compound, symmetry, method, ΔE_f with SOC [eV per atom]
Rh7RuSi2, I4/mmm, ML-r2SCAN, -0.37